Output of a DFT surrogate for known or invented materials:

Sr3Te2Se (P-3m1) by ML-r²SCAN+rVV10 -> electron effective mass 0.37 m_e
Rb₂RuO₂F₄ (C2/m) by ML-r²SCAN -> electron effective mass 12.0 m_e
La₄MgCd₂GeTe₁₁ (P-1) by ML-r²SCAN+rVV10 -> electron effective mass 0.70 m_e
K3Nb3SICl8F (P3m1) by ML-r²SCAN+rVV10 -> electron effective mass 5.9 m_e
C8H2Cl4S2 (C2/c) by ML-r²SCAN+rVV10 -> electron effective mass 3.1 m_e
K2NaLiTe2 (Ibam) by ML-r²SCAN+rVV10 -> electron effective mass 0.269 m_e
AgCuVO₄ (Imma) by ML-r²SCAN -> electron effective mass 7.8 m_e
La₃CoGeTe₇ (Pm) by ML-r²SCAN -> electron effective mass 1.45 m_e
Ba₃Na₄SrH₂₄Ir₄ (F-43m) by ML-r²SCAN+rVV10 -> electron effective mass 0.77 m_e
Lu₂MgMnO₆ (P2₁/c) by ML-r²SCAN+U, without spin-orbit coupling, over all directions -> electron effective mass 3.7 m_e
Ti3N4 (Fd-3m) by ML-r²SCAN -> electron effective mass 0.38 m_e
Tb₃CuGeSe₇ (P6₃) by ML-r²SCAN -> electron effective mass 0.51 m_e